Estimated by a model fitted to DFT

Crystal	Space group	System	Functional	Result
zinc-blende GaP	F-43m	Mo_Ga substitutional defect as a nearest neighbour of a single Ag atom replacing Ga	ML-estimated HSE06	binding energy for Ag_Ga(-1) + Mo_Ga(+2) → Ag_Ga–Mo_Ga(+1) 0.86 eV
B1 MgO	-	complex of a C_Mg substitution and fluorine substituting for oxygen	ML-predicted HSE06	binding energy for C_Mg(-3) + F_O(+1) + e⁻ → C_Mg–F_O(-3) 2.44 eV
w-aluminum nitride	-	defect pair of vanadium at an interstitial site and a molybdenum-for-aluminum substitution	ML-estimated HSE06 hybrid DFT	E_b (positive = bound) for p-type limit, E_F = E_v -3.25 eV
diamond cubic Si	-	defect pair of a N interstitial and a vanadium interstitial	surrogate HSE	binding energy (positive if they attract) (Fermi level at mid-gap) 2.13 eV
monoclinic HfO2	-	Nb on Hf's site next to Se on O's site	surrogate HSE06	binding energy with pair and constituents neutral 0.41 eV
wurtzite GaN	-	Se on the N site beside C on the Ga site	ML-HSE06	association energy for C_Ga(+1) + Se_N(+1) + 2 e⁻ → C_Ga–Se_N(0) 1.29 eV
InGaZnO4	P2/m	nearest-neighbor pair of a Lu atom occupying an In site and a Hf_Zn substitution, an ordered alloy	estimated HSE06	charge-neutral pair binding energy 0.13 eV
monoclinic Ga2O3	-	C replacing a Ga atom beside Be at a Ga site	ML-predicted HSE06	binding energy of the pair in charge state +1 0.66 eV